Neural-network predictions for materials that may not exist (not simulated directly):

ML-HSE run on gallium oxide in R-3c, no. 167, Sn on the Ga site (Sn(Ga)) (remark: further charges may be stable) finished: (0/+) defect level above the top of the valence band = 4.6 eV
ML-DD-RSH-CAM run on RbHfF5 in Cmce, no. 64, native Rb interstitial (Rb(i)) (remark: further charges may be stable) finished: (0/+) defect level above the top of the valence band = 9.0 eV
ML-HSE run on TiAlSi2C3N in P3m1, no. 156, native Si interstitial (Si(i)) (remark: further charges may be stable) finished: (0/+) defect level above the top of the valence band = 1.2 eV
ML-r²SCAN with HSE06 band edges run on Ca4SnN4 in P21/c, no. 14, Sn on the N site (Sn(N)) (remark: further charges may be stable) finished: (0/+) defect level above the top of the valence band = 1.3 eV
ML-DD-RSH-CAM run on Ba4PtS3 in I4/mmm, no. 139, Pr on the Pt site (Pr(Pt)) (remark: further charges may be stable; 4f levels left out) finished: (0/+) defect level above the top of the valence band = 2.6 eV
ML-r²SCAN with HSE06 band edges run on NaAlC in P4/nmm, no. 129, Ti on the Na site (Ti(Na)) (remark: further charges may be stable) finished: (0/+) defect level above the top of the valence band = 1.7 eV
ML-r²SCAN with HSE06 band edges run on TbPtSb in F-43m, Se on Sb's site (remark: further charges may be stable; 4f levels left out) finished: (0/+) defect level above the top of the valence band = 0.8 eV
ML-r²SCAN with HSE06 band edges run on PbGd2ZrO7 in Imma, no. 74, Zr on the Pb site (Zr(Pb)) (remark: further charges may be stable) finished: (0/+) defect level above the top of the valence band = 0.5 eV
ML-r²SCAN with HSE06 band edges run on K2CeSc2Se6 in C2/m, no. 12, Se on the K site (Se(K)) (remark: further charges may be stable) finished: (0/+) defect level above the top of the valence band = 0.8 eV
ML-r²SCAN with HSE06 band edges run on Y3O4Cl in Cmcm, Cl vacancy (remark: further charges may be stable) finished: (0/+) defect level above the top of the valence band = 4.4 eV
ML-r²SCAN with HSE06 band edges run on Zn2SiO4 in I-42d, Mn on Zn's site (remark: further charges may be stable) finished: (0/+) defect level above the top of the valence band = 1.8 eV
ML-r²SCAN with HSE06 band edges run on LiSiB in F-43m, no. 216, N on the B site (N(B)) (remark: further charges may be stable) finished: (0/+) defect level above the top of the valence band = 0.7 eV
ML-DD-RSH-CAM run on CaBe2As2 in P-3m1, no. 164, Al on the Be site (Al(Be)) (remark: further charges may be stable) finished: (0/+) defect level above the top of the valence band = 1.3 eV
ML-HSE run on Ag2SnGeSe4 in Pmn21, no. 31, Br on the Se site (Br(Se)) (remark: further charges may be stable) finished: (0/+) defect level above the top of the valence band = 1.1 eV
ML-HSE run on C18H13N5 in P-1, no. 2, N vacancy (V(N)) (remark: further charges may be stable) finished: (0/+) defect level above the top of the valence band = 0.1 eV
ML-r²SCAN with HSE06 band edges run on rubidium hexafluorophosphate in Ia-3, no. 206, native F interstitial (F(i)) (remark: further charges may be stable) finished: (0/+) defect level above the top of the valence band = 1.2 eV